Surrogate-model predictions

| Crystal | Theory | Remark | Result |
|---|---|---|---|
| VRh3(100) on HfSe3(101) | ML-r2SCAN+rVV10 | this method failed a lab check: work of separation | separation work 3.05 J m-2 |
| Pd(111) on Ni2Ge(100) | ML-r2SCAN+rVV10 | - | separation work 3.43 J m-2 |
| PrHg(110) on Mg2Si(110) | ML-r2SCAN+rVV10 | this method failed a lab check: work of separation | separation work 1.57 J m-2 |
| TaNi3(010) on BiF3(010) | ML-r2SCAN+rVV10 | this method failed a lab check: work of separation | separation work 1.59 J m-2 |
| GaP(110) on CaI2(0001) | ML-r2SCAN+rVV10 | - | separation work 0.18 J m-2 |
| SrZnF4(001) on Gd3NbO7(010) | ML-r2SCAN+rVV10 | - | separation work 1.43 J m-2 |
| VH2(111) on Fe(100) | ML-r2SCAN+rVV10 | - | separation work 3.65 J m-2 |
| P6/mmm La10Si8O3(10-10) on P63/mmc Mg(0001) | ML-r2SCAN+rVV10 | - | separation work 1.34 J m-2 |
| CoAl(110)/C-ended WC(0001) | ML-r2SCAN+rVV10 | this method has passed no lab check, and failed one on pairs that react | ideal work of separation (W_sep) 5.59 J m-2 |
| Cs(100) on CoO(100) | ML-r2SCAN+rVV10 | this method failed a lab check: work of separation | separation work 0.4 J m-2 |
| TbZn(100) on TbMg(110) | ML-r2SCAN+rVV10 | - | separation work 1.73 J m-2 |
| MoC(10-10) on RuP2(101) | ML-r2SCAN+rVV10 | this method failed a lab check: work of separation | separation work 3.54 J m-2 |
| Bi(0001) on Ni3B(010) | ML-r2SCAN+rVV10 | - | separation work 2.11 J m-2 |
| In(110) on LaYO3(001) | ML-r2SCAN+rVV10 | this method failed a lab check: work of separation | separation work 0.84 J m-2 |
| Pnma ZrPtGe(001) on P4/mmm CuAu(110) | ML-r2SCAN+rVV10 | - | separation work 3.18 J m-2 |
| Pm-3m ScRh3(110) on Fm-3m KF(100) | ML-r2SCAN+rVV10 | this method failed a lab check: work of separation | separation work 0.82 J m-2 |
| hexagonal MoS2(0001) on Rb2S(110) | ML-r2SCAN+rVV10 | - | separation work 0.33 J m-2 |
| BaSnO3(110) on NaInSe2(11-20) | ML-r2SCAN+rVV10 | - | separation work 1.38 J m-2 |
| BaSiN2(010) on MgBe2N2(10-11) | ML-r2SCAN+rVV10 | - | separation work 0.26 J m-2 |
| La4Ti3O12(10-14) on BiOCl(001) | ML-r2SCAN+rVV10 | - | separation work 0.35 J m-2 |
| TiN(100) on La2BiO2(103) | ML-r2SCAN+rVV10 | - | separation work 1.14 J m-2 |
| Ti3AlN(100) on tetragonal GeO2(100) | ML-r2SCAN+rVV10 | this method failed a lab check: work of separation | separation work 4.16 J m-2 |
| Gd2BiO2(001) on VIr3(100) | ML-r2SCAN+rVV10 | - | separation work 4.11 J m-2 |
| MoP2(111) on MgPd(110) | ML-r2SCAN+rVV10 | - | separation work 2.4 J m-2 |
| Pm-3m CuAu3(110) on P-4m2 AlInAs2(112) [zincblende (110)] | ML-r2SCAN+rVV10 | this method failed a lab check: work of separation | separation work 1.74 J m-2 |
| ferroelectric orthorhombic HfO2(100) on K2S(110) | ML-r2SCAN+rVV10 | - | separation work 0.94 J m-2 |
| TaTe4(100) on SrHg(110) | ML-r2SCAN+rVV10 | - | separation work 1.23 J m-2 |
| R-3 BiI3(01-12) on R-3m NaLuS2(10-14) | ML-r2SCAN+rVV10 | - | separation work 0.44 J m-2 |
| SrSiO3(11-1) on SrMg2As2(10-11) | ML-r2SCAN+rVV10 | - | separation work 0.64 J m-2 |
| P63/mmc Sm(0001) on Pm-3m Ni3Si(111) | ML-r2SCAN+rVV10 | - | separation work 3.38 J m-2 |
| Ce(001)/BaWO4(101) | ML-r2SCAN+rVV10 | this method failed a lab check: a work of adhesion's change between two substrates | ideal work of separation (W_sep) 0.81 J m-2 |
| TaNi2(110) on Pd3Sn(110) | ML-r2SCAN+rVV10 | - | separation work 3.9 J m-2 |